Neural-network predictions for materials that may not exist (not calculations).

AgGa6Sn2 (C2/m, #12) by ML-r2SCAN -> product of electrical resistivity ρ and carrier mean free path λ 13.5 ×10⁻¹⁶ Ω m²
Sc7AlAgRh5 (P21/c, #14) by ML-r2SCAN -> product of electrical resistivity ρ and carrier mean free path λ 16.5 ×10⁻¹⁶ Ω m²
Ba6Ag5Ge (Immm, #71) by ML-r2SCAN -> product of electrical resistivity ρ and carrier mean free path λ 26.5 ×10⁻¹⁶ Ω m²
La2YAg3Rh8 (P6/mmm) by ML-r2SCAN -> product of electrical resistivity ρ and carrier mean free path λ 17.5 ×10⁻¹⁶ Ω m²
Zr3TiN (C2/m, #12) by ML-r2SCAN -> product of electrical resistivity ρ and carrier mean free path λ 24.2 ×10⁻¹⁶ Ω m²
Sr2PdAu3Sn4 (P-1, #2) by ML-r2SCAN -> product of electrical resistivity ρ and carrier mean free path λ 16.7 ×10⁻¹⁶ Ω m²
Tm3Mg2Au3 (P63/mcm, #193) by ML-r2SCAN -> product of electrical resistivity ρ and carrier mean free path λ 20.8 ×10⁻¹⁶ Ω m²
MgIr (Pm-3m) by ML-r2SCAN -> product of electrical resistivity ρ and carrier mean free path λ 6.7 ×10⁻¹⁶ Ω m²
PdPtZnSi (F-43m, #216) by ML-r2SCAN -> product of electrical resistivity ρ and carrier mean free path λ 8.2 ×10⁻¹⁶ Ω m²
YScZn2Ag4 (R-3m) by ML-r2SCAN -> product of electrical resistivity ρ and carrier mean free path λ 11.1 ×10⁻¹⁶ Ω m²
LaSc5Sb6 (C2/m) by ML-r²SCAN+rVV10 -> product of electrical resistivity ρ and carrier mean free path λ 57.7 ×10⁻¹⁶ Ω m²
Y4PdAl (F-43m, #216) by ML-r2SCAN -> product of electrical resistivity ρ and carrier mean free path λ 39.5 ×10⁻¹⁶ Ω m²
Zr3ZnO (Cmcm, #63) by ML-r2SCAN -> product of electrical resistivity ρ and carrier mean free path λ 15.8 ×10⁻¹⁶ Ω m²
Mn9Ni (C2/m) by ML-r2SCAN -> product of electrical resistivity ρ and carrier mean free path λ 15.6 ×10⁻¹⁶ Ω m²
CaZnAl3 (P21/m, #11) by ML-r2SCAN -> product of electrical resistivity ρ and carrier mean free path λ 20.1 ×10⁻¹⁶ Ω m²
SrMg2Pt3 (Fdd2, #43) by ML-r2SCAN -> product of electrical resistivity ρ and carrier mean free path λ 22.1 ×10⁻¹⁶ Ω m²
Sc4ZrTaSe2 (P2/m, #10) by ML-r2SCAN -> product of electrical resistivity ρ and carrier mean free path λ 21.3 ×10⁻¹⁶ Ω m²
Sc5NiAg4 (P4/mmm, #123) by ML-r2SCAN -> product of electrical resistivity ρ and carrier mean free path λ 10.4 ×10⁻¹⁶ Ω m²
ScTiMnVRh6 (I4mm, #107) by ML-r2SCAN -> product of electrical resistivity ρ and carrier mean free path λ 18.8 ×10⁻¹⁶ Ω m²
La4PdCu5 (P4/mmm, #123) by ML-r2SCAN -> product of electrical resistivity ρ and carrier mean free path λ 13.4 ×10⁻¹⁶ Ω m²
CsCoNiP2 (I4/mmm, #139) by ML-r2SCAN -> product of electrical resistivity ρ and carrier mean free path λ 19.2 ×10⁻¹⁶ Ω m²
NiCu2Zn8 (C2/m) by ML-r2SCAN -> product of electrical resistivity ρ and carrier mean free path λ 9.8 ×10⁻¹⁶ Ω m²
CoSi3 (P42/mnm, #136) by ML-r2SCAN -> product of electrical resistivity ρ and carrier mean free path λ 20.8 ×10⁻¹⁶ Ω m²
In2Ir2GaAl (Ibam) by ML-r2SCAN -> product of electrical resistivity ρ and carrier mean free path λ 15.6 ×10⁻¹⁶ Ω m²
TmP2 (Cmce) by ML-r²SCAN+rVV10 -> product of electrical resistivity ρ and carrier mean free path λ 23.7 ×10⁻¹⁶ Ω m²
Ba8Nb2Zn3Pt (P-3, #147) by ML-r2SCAN -> product of electrical resistivity ρ and carrier mean free path λ 57.4 ×10⁻¹⁶ Ω m²
YZn2Co9 (R-3m) by ML-r2SCAN -> product of electrical resistivity ρ and carrier mean free path λ 13.3 ×10⁻¹⁶ Ω m²
Y2Ni2Ge (Immm, #71) by ML-r2SCAN -> product of electrical resistivity ρ and carrier mean free path λ 17.3 ×10⁻¹⁶ Ω m²
La2FeAu3In4 (P-4m2, #115) by ML-r2SCAN -> product of electrical resistivity ρ and carrier mean free path λ 25.2 ×10⁻¹⁶ Ω m²
SrPd6Al (P4/mmm, #123) by ML-r2SCAN -> product of electrical resistivity ρ and carrier mean free path λ 14.9 ×10⁻¹⁶ Ω m²
Ca2Co4AgSn3Bi (I-43d, #220) by ML-r²SCAN+rVV10 -> product of electrical resistivity ρ and carrier mean free path λ 37.6 ×10⁻¹⁶ Ω m²
FrTa2Zn6F28 (Ibam) by ML-r2SCAN -> product of electrical resistivity ρ and carrier mean free path λ 140 ×10⁻¹⁶ Ω m²